Task: estimate the ML-r2SCAN result for amorphous Al0.57Y0.43O0.75N0.5 (remark: a learned potential made the glass).
Answer: estimated band gap including tail states 2.9 eV